Machine-learning estimates, not calculations

ML-predicted r2SCAN+rVV10 run on Ca(110) (Fm3̄m) with a Nb₂Se(100) (C2/m) overlayer finished: interface separation energy = 1.36 J/m2
ML-predicted r2SCAN+rVV10 run on CdTe(100) (F4̄3m) with a P(010) (Cmce) overlayer finished: interface separation energy = 0.3 J/m2
ML-predicted r2SCAN+rVV10 run on AlInN₂(110) (Pmc2₁) [wurtzite (10-10)] with a PrCd(110) (Pm3̄m) overlayer (remark: this method failed a lab check: work of separation) finished: interface separation energy = 2.44 J/m2
ML-predicted r2SCAN+rVV10 run on BaSrTi₂O₆(100) (I4mm) [perovskite (110)] with an YNiBi(110) (F4̄3m) overlayer finished: interface separation energy = 1.4 J/m2
ML-predicted r2SCAN+rVV10 run on Gd₃NbO₇(010) (Cmcm) with an YMg(100) (Pm3̄m) overlayer (remark: this method failed a lab check: work of separation) finished: interface separation energy = 1.54 J/m2
ML-predicted r2SCAN+rVV10 run on CdS(101̄0) (P6₃mc) with a SrO(100) (Fm3̄m) overlayer finished: interface separation energy = 0.73 J/m2
ML-predicted r2SCAN+rVV10 run on TlCl(100) (Pm3̄m) with a NdGa₂(101̄2) (P6/mmm) overlayer (remark: this method failed a lab check: work of separation) finished: interface separation energy = 1.09 J/m2
ML-predicted r2SCAN+rVV10 run on AgScSe₂(101̄0) (P3̄m1) with a LiC(101) (Immm) overlayer finished: interface separation energy = 0.4 J/m2
ML-predicted r2SCAN+rVV10 run on Rh(001)/FeB-structured HfSi(111) (remark: this method has passed no lab check, and failed one on pairs that react) finished: work of interfacial separation per unit area = 5.12 J/m2
ML-predicted r2SCAN+rVV10 run on BaCO₃(101) (Pnma) with a Pd₃S(001) (Cmcm) overlayer (remark: this method failed a lab check: work of separation) finished: interface separation energy = 0.58 J/m2
ML-predicted r2SCAN+rVV10 run on Na(110) (Im3̄m) with a Ni₃Sn₄(001) (C2/m) overlayer finished: interface separation energy = 1.14 J/m2
ML-predicted r2SCAN+rVV10 run on Bi₂Te₃(0001) (R3̄m) with a C(111) (Fd3̄m) overlayer finished: interface separation energy = 1.04 J/m2